According to ML-r²SCAN, RhPtRbO₄ (space group #74) has a minimum lattice thermal conductivity of 0.9 W/m-K.

According to ML-r2SCAN+rVV10, Ga₂Ca₃Sr₃Sb₃N₃ (space group #62) has a minimum lattice thermal conductivity of 0.71 W/m-K.

According to ML-r2SCAN+rVV10, InNi₂O₃ (space group #164) (remark: probably metallic, and in good metals electrons carry most of the heat) has a minimum lattice thermal conductivity of 1.4 W/m-K.

At the ML-r²SCAN level, Al₃Cr₂Ni₁₁Te₂Os₂ (space group #123) (remark: probably metallic, and in good metals electrons carry most of the heat) shows a minimum lattice thermal conductivity of 1.0 W/m-K.